Estimates for ideal, clean interfaces

Within estimated r2SCAN+rVV10, orthorhombic Y4C5(010) on an orthorhombic Cd2GeAs4(100) substrate (remark: this method failed a lab check: work of separation) is found to have a work of separation of 1.8 J/m^2. Fm-3m Ni(111) on Fm-3m SrTe(100) was studied in estimated r2SCAN+rVV10 (remark: this method failed a lab check: work of separation), where its work of separation equals 1.3 J/m^2. Within estimated r2SCAN+rVV10, F-43m NbFeSb(110) on P4/mmm K2PdCl4(201) is found to have a work of separation of 0.9 J/m^2. tetragonal MoO2(001) on a cubic KCl(100) substrate was studied in estimated r2SCAN+rVV10 (remark: this method failed a lab check: work of separation), where its work of separation equals 0.53 J/m^2. cubic AuZn(110) on a hexagonal NbN(10-11) substrate was studied in estimated r2SCAN+rVV10, where its work of separation equals 3.02 J/m^2. Within estimated r2SCAN+rVV10, Pm-3m NdHg(100) on P-3m1 Er2O2Se(0001) (remark: this method failed a lab check: work of separation) is found to have a work of separation of 1.86 J/m^2. tetragonal CuAu(110) on a tetragonal Sr4P2O(110) substrate was studied in estimated r2SCAN+rVV10 (remark: this method failed a lab check: work of separation), where its work of separation equals 1.11 J/m^2. tetragonal Ni3P(110) on an orthorhombic BaH2(001) substrate was studied in estimated r2SCAN+rVV10 (remark: this method failed a lab check: work of separation), where its work of separation equals 1.17 J/m^2. Within estimated r2SCAN+rVV10, cubic VN(100) on a γ′-Cu3Al(021) substrate is found to have a work of separation of 1.66 J/m^2. Within estimated r2SCAN+rVV10, orthorhombic Pd7Se4(010) on a TiO2(101) [I4_1/amd] substrate (remark: this method failed a lab check: work of separation) is found to have a work of separation of 0.73 J/m^2. Within estimated r2SCAN+rVV10, hexagonal Pd2Si(11-21) on a palmierite-type Sr3V2O8(0001) substrate (remark: this method failed a lab check: work of separation) is found to have a work of separation of 0.79 J/m^2. Within estimated r2SCAN+rVV10, L12 NbIr3(111) on a cubic Ge(100) substrate (remark: this method failed a lab check: work of separation) is found to have a work of separation of 3.06 J/m^2. Within estimated r2SCAN+rVV10, cubic Mo3Ga(100) on a tetragonal ZrO2(001) substrate (remark: this method failed a lab check: work of separation) is found to have a work of separation of 1.92 J/m^2. Within estimated r2SCAN+rVV10, hexagonal Sc2O2S(0001) on a trigonal Nd2O2Se(0001) substrate is found to have a work of separation of 0.97 J/m^2. cubic HfO2(110) on a cubic MgS(100) substrate was studied in estimated r2SCAN+rVV10, where its work of separation equals 0.52 J/m^2. Within estimated r2SCAN+rVV10, P41212 Ti5Si4(001) on Cmcm VB(010) is found to have a work of separation of 4.82 J/m^2.